These calculated values have been blurred a little, so none is exact

approximate HSE06 predicts that the S_As-S_As complex in CuAu-I ordered GaInAs2 (P-4m2, no. 115) (compositionally ordered alloy) has a binding energy (positive if they attract) (between neutral defects) of -0.28 eV.

approximate r²SCAN predicts that the Ga–vacancy pair moving on the Al sublattice in aluminum nitride (AlN) (q=-3) has a migration barrier (within the (0 0 1) plane) of 1.88 eV.

approximate HSE06 gives the V_C-V_C complex in β-SiC a binding energy (positive if they attract) (v_C(0) + v_C(+1) → v_C–v_C(+1)) of 1.73 eV.

approximate HSE06 gives the Pt_Si-Zn_Si complex in Si a binding energy (positive if they attract) (Pt_Si(0) + Zn_Si(-1) → Pt_Si–Zn_Si(-1)) of 1.37 eV.

approximate HSE06 predicts that interstitial Ni diffusion in tetragonal HfSiO4 (I41/amd, no. 141) (zircon-type, q=0) has a migration barrier (along [0 0 1]) of 0.38 eV.

approximate r²SCAN gives interstitial Cu diffusion in tetragonal titanium oxide (TiO2) (P42/mnm, no. 136) (rutile, q=+1) a migration barrier (along [0 0 1]) of 0.28 eV.

approximate HSE06 predicts that the Mg_Zr-N_O complex in baddeleyite (ZrO2) has a transition level above valence band (+1/0) of 1.86 eV.

approximate HSE06 predicts that O on N's site next to Sc on Ga's site in wurtzite GaN (P63mc) has a binding energy (positive if they attract) (Fermi level at mid-gap) of 0.56 eV.

approximate HSE06 predicts that the N_B-V_B complex in h-BN (P63/mmc, no. 194) (remark: N_B–v_B(+2) may not be converged) has a transition level below conduction band (+2/+1) of 4.4 eV.

approximate r²SCAN gives Ga migration by the interstitial mechanism in SiO2 (P3221) (α-quartz, charge +3) a migration barrier (along [0 0 1]) of 0.15 eV.

approximate HSE06 gives the V_O-H_i complex in A-type La2O3 a transition level above valence band (-2/-3) of 4.7 eV.

approximate r²SCAN gives Ca migration by the vacancy mechanism in In2O3 (Ia-3) (bixbyite, on In's site, paired with a vacancy of In, charge -4) (remark: The guest and the vacancy have formal charges of one sign, so they may repel, and be kept together only by the definition) a migration barrier (in all three dimensions) of 2.13 eV.

approximate r²SCAN gives As migration by the interstitial mechanism in SnO2 (P42/mnm) (rutile, charge +3) (remark: r2SCAN's barrier changed by -0.36 eV from the smaller supercell to the larger, so it may not be converged in the cell's size) a migration barrier (in all three dimensions) of 1.9 eV.

approximate HSE06 gives the C_Al-Y_Al complex in alpha-Al2O3 (R-3c, no. 167) (remark: C_Al–Y_Al(-3) can rearrange into a lower defect; C_Al–Y_Al(-3) is lower with its parts further apart; C_Al–Y_Al(-3) has rearranged away from the named sites; the host may rearrange around C_Al(-3)) a binding energy (positive if they attract) (C_Al(-3) + Y_Al(0) → C_Al–Y_Al(-3)) of 0.81 eV.

approximate HSE06 predicts that the Ta_Hf-Y_Zr complex in monoclinic hafnium zirconium oxide (HfZrO4) (Pc, no. 7) (compositionally ordered alloy) (remark: some electrons of Ta_Hf–Y_Zr(-5) may be the host's own; Ta_Hf–Y_Zr(-5) may not be converged; some electrons of Ta_Hf(-4) may be the host's own) has a binding energy (positive if they attract) (Ta_Hf(-4) + Y_Zr(-1) → Ta_Hf–Y_Zr(-5)) of -0.34 eV.

approximate HSE06 gives the Li_Ga-H_i complex in monoclinic Ga2O3 a binding energy (positive if they attract) (Li_Ga(-2) + H_i(+1) → Li_Ga–H_i(-1)) of 1.22 eV.

approximate HSE06 predicts that Cl on S's site next to a vacancy of W in 2H-WS2 (P63/mmc) has a binding energy (positive if they attract) (Cl_S(0) + v_W(-2) → Cl_S–v_W(-2)) of 2.15 eV.

approximate HSE06 predicts that the N_O-Zn_Ga complex in monoclinic indium gallium zinc oxide (InGaZnO4) (P2/m, no. 10) (compositionally ordered alloy) has a binding energy (positive if they attract) (Fermi level at the conduction band's bottom) of -0.68 eV.

approximate HSE06 predicts that the P_S-Ti_Mo complex in 2H-MoS2 (remark: P_S–Ti_Mo(-3) may not be converged) has a transition level above valence band (-2/-3) of 1.27 eV.

approximate HSE06 gives the La_Hf-Ta_Hf complex in ferroelectric orthorhombic HfO2 (remark: some electrons of La_Hf–Ta_Hf(-4) may be the host's own; La_Hf–Ta_Hf(-4) may not be converged; some electrons of Ta_Hf(-3) may be the host's own) a binding energy (positive if they attract) (La_Hf(-1) + Ta_Hf(-3) → La_Hf–Ta_Hf(-4)) of -0.15 eV.